Properties predicted by machine learning

| compound | theory | remark | work of separation [J m-2] |
|---|---|---|---|
| P6/mmm AlB2(10-12) on P63mc AlN(11-20) | ML-r2SCAN+rVV10 | this method failed a lab check | 2.27 |